To the reader: each result here is what a machine-learned model estimates the named functional would give, not a calculation or measurement. Some random noise has been added.

We report the ML-HSE06 binding energy (neutral pair relative to its separate neutral parts, positive if bound) for a single Sr atom replacing Si next to the Ge vacancy in SiGe (F-43m) as 2.9 eV.
For the binding energy (drop in energy from two distant neutral defects to one neutral pair) of the nearest-neighbour configuration of an extra Al atom between lattice sites and a single Ca atom replacing Ge in Ge (Fd-3m), ML-HSE06 yields about 2.62 eV.
The entry for SiGe, ordered as zinc blende (the real alloy is random) containing Cu on the Si sublattice and the Sn_Si substitutional defect as nearest neighbours records the ML-HSE06 pair binding energy (energy of the isolated neutral defects minus that of the neutral pair) as 0.4 eV.
If ML-HSE06 is used for Hf at an interstitial site attached to a vacancy decorated with three Bi on adjacent substitutional sites in Si, the resulting incremental binding energy (separate cluster and interstitial minus the combined complex, all neutral) is 1.55 eV.
The ML-HSE06 prediction for the overall cluster binding energy (all species neutral, positive when more stable than the fully separated parts) of the vacancy-centred B3InV cluster in silicon is 3.62 eV.
Our ML-HSE06 estimate of the cluster binding energy (isolated neutral vacancy and dopants minus the neutral cluster) for a vacancy whose nearest neighbours include one C and two Sn in silicon is 2.4 eV.
ML-HSE06 puts the defect-defect binding energy for the 1NN complex of W on the Ge sublattice with Ti occupying one Ge site in germanium (remark: all defects neutral) at about 1.3 eV.
